Estimated by a model fitted to DFT

## monoclinic HfO2, interstitial Co atom immediately neighbouring the Li_i defect
surrogate HSE06 results
remark: shallow levels aren't counted
transition level above valence band (+3/+2): 2.53 eV